Machine-learning estimates, not calculations

Calculations on a carbon dopant on a nitrogen site next to a cadmium dopant on a boron site in c-BN with ML-predicted HSE06 yield a pair binding energy (C$_{\mathrm{N}}^{-}$ + Cd$_{\mathrm{B}}^{-}$ ⇌ (C$_{\mathrm{N}}$-Cd$_{\mathrm{B}}$)$^{2-}$, > 0 is attractive) of -1.44 eV.
Calculations on a carbon dopant on an oxygen site next to lanthanum on the oxygen site in hexagonal La$_2$O$_3$ with ML-predicted HSE06 yield a pair binding energy (C$_{\mathrm{O}}^{4+}$ + La$_{\mathrm{O}}^{4+}$ ⇌ (C$_{\mathrm{O}}$-La$_{\mathrm{O}}$)$^{8+}$, > 0 is attractive) of -0.8 eV.
Calculations on C on Si's site next to interstitial N in α-quartz SiO2 (P3221) with surrogate HSE06 yield a pair binding energy (C$_{\mathrm{Si}}^{0}$ + N$_{\mathrm{i}}^{-}$ ⇌ (C$_{\mathrm{Si}}$-N$_{\mathrm{i}}$)$^{-}$, > 0 is attractive) of 1.22 eV.
With ML-HSE06, we obtain for a chlorine dopant on a carbon site next to a fluorine dopant on a carbon site in 4H-SiC (P6$_3$mc) a pair binding energy (E$_F$ at the CBM, > 0 is attractive) of 1.69 eV.